Surrogate-model predictions

{"formula": "cubic yttria", "case": "Al_Y–S_O complex", "xc": "ML-HSE06 hybrid DFT", "pairing energy (positive = bound) for EF at midgap [eV]": 1.15}
{"formula": "beta-silicon nitride", "sg": "#176", "case": "As_Si–S_N complex", "xc": "ML-HSE06 hybrid DFT", "pairing energy (positive = bound) for (As_Si-S_N)⁰ formed from As_Si⁻ + S_N⁺ [eV]": 1.99}
{"formula": "bixbyite scandia", "case": "F_O–P_Sc complex", "xc": "surrogate HSE06 hybrid DFT", "pairing energy (positive = bound) for neutral pair from neutral constituents [eV]": 0.96}
{"formula": "zincblende gallium(III) arsenide", "case": "Ga_As–Hf_Ga complex", "xc": "ML-estimated HSE06 hybrid DFT", "pairing energy (positive = bound) for (Ga_As-Hf_Ga)⁻ formed from Ga_As²⁻ + Hf_Ga⁺ [eV]": 0.91}
{"formula": "monoclinic hafnia", "sg": "#14", "case": "Ba_Hf–Hfᵢ complex", "xc": "estimated HSE06 hybrid DFT", "pairing energy (positive = bound) for neutral pair from neutral constituents [eV]": 7.76}
{"formula": "rutile (titania)", "case": "Ag_Ti–C_O complex", "xc": "estimated HSE06 hybrid DFT", "pairing energy (positive = bound) for (Ag_Ti-C_O)³⁻ formed from Ag_Ti³⁻ + C_O⁰ [eV]": 0.43}
{"formula": "rutile stannic oxide", "sg": "#136", "case": "Cl_O–F_O complex", "xc": "ML-estimated HSE06 hybrid DFT", "pairing energy (positive = bound) for (Cl_O-F_O)²⁺ formed from Cl_O⁺ + F_O⁺ [eV]": -0.19}
{"formula": "periclase (magnesia)", "case": "La_Mg–Se_O complex", "xc": "surrogate HSE06 hybrid DFT", "pairing energy (positive = bound) for EF at midgap [eV]": 0.06}
{"formula": "cubic zinc(II) selenide", "case": "Hf_Zn–N_Se complex", "xc": "estimated HSE06 hybrid DFT", "pairing energy (positive = bound) for neutral pair from neutral constituents [eV]": 2.93}
{"formula": "wurtzite aluminum nitride", "sg": "#186", "case": "In_Al–Ti_Al complex", "xc": "surrogate HSE06 hybrid DFT", "pairing energy (positive = bound) for (In_Al-Ti_Al)⁺ formed from In_Al⁰ + Ti_Al⁺ [eV]": 0.02}
{"formula": "2H-molybdenum disulphide", "sg": "#194", "case": "Ba_Mo–Sr_Mo complex", "xc": "surrogate HSE06 hybrid DFT", "pairing energy (positive = bound) for neutral pair from neutral constituents [eV]": 2.01}
{"formula": "wurtzite GaN", "sg": "P63mc", "case": "P on N's site next to interstitial Fe", "xc": "ML-estimated HSE06 hybrid DFT", "pairing energy (positive = bound) for neutral pair from neutral constituents [eV]": 0.23}
{"formula": "α-quartz GeO2", "sg": "P3121", "case": "vacancy of Ge next to a vacancy of Ge", "xc": "ML-estimated HSE06 hybrid DFT", "pairing energy (positive = bound) for (V_Ge-V_Ge)⁴⁻ formed from V_Ge²⁻ + V_Ge²⁻ [eV]": -0.03}
{"formula": "zincblende Si₀.₅Ge₀.₅", "case": "Pt_Si–Feᵢ complex, ordered alloy", "xc": "ML-HSE06 hybrid DFT", "pairing energy (positive = bound) for EF at the VBM [eV]": 0.31}
{"formula": "alpha-quartz SiO2", "sg": "P3221", "case": "Ca on Si's site next to a vacancy of O", "xc": "estimated HSE06 hybrid DFT", "pairing energy (positive = bound) for EF at midgap [eV]": 3.11}
{"formula": "CuAu-type In₀.₅Ga₀.₅As", "case": "Sn_In–Ta_In complex, ordered alloy", "xc": "ML-HSE06 hybrid DFT", "pairing energy (positive = bound) for EF at the VBM [eV]": -0.53}
{"formula": "zinc-blende InP", "sg": "F-43m", "case": "Sc on In's site next to interstitial H", "xc": "surrogate HSE06 hybrid DFT", "pairing energy (positive = bound) for (Sc_In-Hᵢ)⁺ formed from Sc_In⁰ + Hᵢ⁺ [eV]": 0.22}
{"formula": "bixbyite indium(III) oxide", "sg": "#206", "case": "Mg_In–Niᵢ complex", "xc": "ML-estimated HSE06 hybrid DFT", "pairing energy (positive = bound) for neutral pair from neutral constituents [eV]": 2.57}
{"formula": "monoclinic zirconium dioxide", "case": "N_O–Se_O complex", "xc": "ML-predicted HSE06 hybrid DFT", "pairing energy (positive = bound) for (N_O-Se_O)⁵⁺ formed from N_O³⁺ + Se_O²⁺ [eV]": 0.89}
{"formula": "4H-silicon carbide", "case": "Al_Si–Cuᵢ complex", "xc": "estimated HSE06 hybrid DFT", "pairing energy (positive = bound) for EF at the VBM [eV]": 0.69}
{"formula": "hafnon (hafnium orthosilicate)", "case": "Mn_Hf–Sn_Hf complex", "xc": "surrogate HSE06 hybrid DFT", "pairing energy (positive = bound) for (Mn_Hf-Sn_Hf)⁺ formed from Mn_Hf⁺ + Sn_Hf⁰ [eV]": -0.04}
{"formula": "HfZrO4", "sg": "Pc", "case": "Be on Hf's site next to C on Zr's site, an ordered alloy", "xc": "ML-estimated HSE06 hybrid DFT", "pairing energy (positive = bound) for (Be_Hf-C_Zr)⁺ formed from Be_Hf⁰ + C_Zr⁺ [eV]": 1.55}
{"formula": "alpha-Al2O3", "sg": "R-3c", "case": "C on Al's site next to interstitial Cl", "xc": "ML-predicted HSE06 hybrid DFT", "pairing energy (positive = bound) for neutral pair from neutral constituents [eV]": 3.79}
{"formula": "zinc-blende CdTe", "sg": "F-43m", "case": "Y on Cd's site next to a vacancy of Te", "xc": "estimated HSE06 hybrid DFT", "pairing energy (positive = bound) for EF at the VBM [eV]": -0.58}
{"formula": "rhombohedral LaAlO3", "sg": "R-3c", "case": "N on O's site next to interstitial Mn", "xc": "surrogate HSE06 hybrid DFT", "pairing energy (positive = bound) for EF at midgap [eV]": 1.17}
{"formula": "α-stannous oxide", "case": "Ag_Sn–Cl_O complex", "xc": "ML-estimated HSE06 hybrid DFT", "pairing energy (positive = bound) for (Ag_Sn-Cl_O)⁺ formed from Ag_Sn⁰ + Cl_O⁺ [eV]": 0.41}
{"formula": "monoclinic gallium(III) oxide", "case": "C_Ga–Si_Ga complex", "xc": "ML-HSE06 hybrid DFT", "pairing energy (positive = bound) for (C_Ga-Si_Ga)²⁺ formed from C_Ga⁺ + Si_Ga⁺ [eV]": 0.09}
{"formula": "zincblende boron arsenide", "case": "C_As–Sr_B complex", "xc": "surrogate HSE06 hybrid DFT", "pairing energy (positive = bound) for EF at the CBM [eV]": 0.43}
{"formula": "2H-tungsten disulphide", "case": "Cl_S–Si_W complex", "xc": "surrogate HSE06 hybrid DFT", "pairing energy (positive = bound) for (Cl_S-Si_W)⁻ formed from Cl_S⁺ + Si_W²⁻ [eV]": 1.58}
{"formula": "diamond cubic silicon", "case": "Fᵢ–Siᵢ complex", "xc": "surrogate HSE06 hybrid DFT", "pairing energy (positive = bound) for (Fᵢ-Siᵢ)⁻ formed from Fᵢ⁻ + Siᵢ⁰ [eV]": 1.66}